Surrogate-model predictions

compound	symmetry	system	functional	remark	result
C	No. 227	complex formed by a substitutional Ge atom and a Na interstitial (Ge(C)–Na(i))	surrogate HSE	-	binding energy (positive if they attract) (Fermi level at the conduction band's bottom) -0.12 eV
zinc-blende AlAs	F-43m	La on Al's site next to Te on As's site	ML-estimated HSE	-	binding energy (positive if they attract) (La_Al(0) + Te_As(+1) → La_Al–Te_As(+1)) 0.07 eV
MgO (magnesium oxide)	-	complex formed by a C atom occupying an O lattice site and a Cu interstitial (C(O)–Cu(i))	ML-predicted HSE	-	binding energy (positive if they attract) (between neutral defects) 4.39 eV
corundum (Al2O3)	-	complex formed by a Li atom occupying an Al lattice site and a native O interstitial (Li(Al)–O(i))	ML-estimated HSE	shallow levels aren't counted	transition level below conduction band (-2/-4) 3.09 eV
Cu2O	Pn-3m	Si on Cu's site next to interstitial H	ML-HSE	-	binding energy (positive if they attract) (Si_Cu(0) + H_i(0) → Si_Cu–H_i(0)) 1.25 eV
ZrSiO4	I41/amd	Hf on Si's site next to Sn on Zr's site	ML-estimated HSE	shallow levels aren't counted	transition level above valence band (+1/0) 0.27 eV
InGaZnO4 (indium gallium zinc oxide)	No. 10	complex formed by a P atom occupying a Zn lattice site and a Si atom occupying a Zn lattice site (P(Zn)–Si(Zn)), atomically ordered alloy	surrogate HSE	-	binding energy (positive if they attract) (P_Zn(+3) + Si_Zn(+2) → P_Zn–Si_Zn(+5)) -1.38 eV
ZnTe (zinc telluride)	-	interstitial vanadium diffusion, triply positive	ML-estimated HSE	-	migration barrier 1.26 eV
cubic O3Sc2	-	complex formed by an As atom occupying an O lattice site and a H interstitial (As(O)–H(i))	surrogate HSE	-	binding energy (positive if they attract) (As_O(+5) + H_i(+1) → As_O–H_i(+6)) -0.91 eV
m-HfO2	-	complex formed by a Cr interstitial and a N interstitial (Cr(i)–N(i))	estimated HSE	shallow levels aren't counted	transition level above valence band (+3/+2) 1.8 eV
β-N4Si3	-	complex formed by a Ti atom occupying a Si lattice site and an Y atom occupying a Si lattice site (Ti(Si)–Y(Si))	ML-predicted HSE	shallow levels aren't counted	transition level above valence band (-2/-3) 5.74 eV
CuAu-type In0.5Ga0.5As	-	complex formed by a Mg atom occupying a Ga lattice site and a S atom occupying an As lattice site (Mg(Ga)–S(As)), atomically ordered alloy	ML-estimated HSE	-	binding energy (positive if they attract) (between neutral defects) 1.36 eV